Hf4AlC2Bi in No. 187
functional: ML-r2SCAN
interband ε2 at 5 eV: 10.2